Values estimated by a neural network for possibly hypothetical materials

Q: What does ML-r2SCAN+rVV10 with HSE06 band edges give for Fm-3m SrF2(110) on I222 Ag2BaSnS4(100)?
A: The barrier height for holes going from SrF₂ to Ag₂BaSnS₄ is -4.42 eV.

Q: What does ML-r2SCAN+rVV10 with HSE06 band edges give for the hexagonal PbI₂(0001) [4H polytype]/tetragonal LuVO₄(100) interface?
A: The barrier height for holes going from PbI₂ to LuVO₄ is 2.14 eV.

Task: estimate the ML-r2SCAN+rVV10 with HSE06 band edges result for P63/mmc Al5C3N(0001) on Fmmm Cs2P3(111).
Answer: barrier height for holes going from Al₅C₃N to Cs₂P₃ -1.17 eV

Task: estimate the ML-r2SCAN+rVV10 with HSE06 band edges result for the orthorhombic InGaN₂(010) [wurtzite (10-10)]/tetragonal SnO₂(100) interface.
Answer: barrier height for holes going from InGaN₂ to SnO₂ 1.90 eV

Q: What does ML-r2SCAN+rVV10 with HSE06 band edges give for the rhombohedral PrAlO₃(11-20)/tetragonal Na₂HgO₂(001) interface, coincidence cell 2 (remark: 4f levels left out)?
A: The barrier height for holes going from PrAlO₃ to Na₂HgO₂ is -1.51 eV.

Task: estimate the ML-r2SCAN+rVV10 with HSE06 band edges result for R-3m LaCuO2(01-12) on I41/a BaAu2O4(112).
Answer: barrier height for holes going from LaCuO₂ to BaAu₂O₄ 0.40 eV

Q: What does ML-r2SCAN+rVV10 with HSE06 band edges give for R-3m RbTbSe2(10-11) on P3121 Te(10-10) (remark: 4f levels left out)?
A: The barrier height for holes going from RbTbSe₂ to Te is -0.92 eV.

Task: estimate the ML-r2SCAN+rVV10 with HSE06 band edges result for C2/m PaOBr3(001) on F-43m BP(110).
Answer: barrier height for holes going from PaOBr₃ to BP -1.41 eV